Learned estimates of DFT results for materials that may not exist (not calculations).

compound; symmetry; method; remark; result
Ge₅H₈Y₂O₅; P1̄, #2; ML-HSE; -; predicted VBM–CBM gap 2.95 eV
interface between TaPt₂ and InGaP₂(110); -; ML-r²SCAN with HSE06 band edges; this method failed a lab check; Schottky barrier Φn 0.81 eV